Within ML-r²SCAN+rVV10, a (105)-oriented surface of VBO₄ [I4₁/amd, #141] is found to have an ionization energy of 7.9 eV.
Within ML-r2SCAN meta-GGA, the (103) surface of Ba2LaCd2TaO8 [P4/mmm] is found to have a surface energy of 0.9 J/m2.
Within ML-r²SCAN+rVV10 with HSE06 band edges, an Oᵢ center in SbAsO₄ [P2₁/m, #11] (remark: further charges may be stable) is found to have a transition level above valence band (0/-1) of 2.0 eV.
A (100)-oriented surface of M-neodymium orthotantalate (from the bulk band edges) was studied in ML-HSE06 hybrid DFT (remark: 4f levels left out), where its ionization energy equals 7.5 eV.
Within ML-r2SCAN meta-GGA, Ti₃Tc₂Tl [P4/mmm, #123] is found to have a bulk modulus of 158 GPa.
gallium antimonate [Amm2, #38] was studied in ML-r2SCAN meta-GGA, where its mean lattice thermal conductivity with one isotope of each element at 300 K by the Boltzmann equation in r2SCAN equals 25 W/(m K).
Within ML-r2SCAN meta-GGA, MgTiGa₄Co₄ [Pmna, #53] is found to have an energy of formation of -0.2 eV/atom.
Within ML-r2SCAN meta-GGA, Cu and Zn on each other's sites in Ba3Ca3Zn2CuNiS10 [P-1] (charge: 0) is found to have an energy to exchange two nearby atoms of 0.1 eV.
Ca₃P₄ [Fdd2, #43] was studied in ML-r2SCAN meta-GGA, where its bulk modulus equals 54 GPa.
CsCuPTeSe₂ [P2₁/c, #14] was studied in ML-r2SCAN meta-GGA, where its predicted band gap equals 1.4 eV.
Ni₂AgZn₃ [P4/mmm, #123] was studied in ML-HSE06 hybrid DFT, where its predicted band gap equals 0.0 eV.
Ga3GeSbAsIr [P63mc] was studied in ML-r²SCAN+rVV10, where its predicted band gap equals 0.0 eV.
Within ML-r²SCAN+rVV10, the (001) surface of MgB2O(OH)6 [P-42m] is found to have a surface energy of 0.4 J/m2.
Within ML-r²SCAN+rVV10 and HSE06, RbTmNiS₃ [Cmcm, #63] is found to have an electronic permittivity of 5.1.
Within ML-r2SCAN meta-GGA, Ra9Hf9MgZn2B6O39 [R3] is found to have an electronic permittivity by r2SCAN of 3.9.
Within ML-r2SCAN meta-GGA, LuY₂CuO₆ [P-1, #2] is found to have a shear modulus of 67 GPa.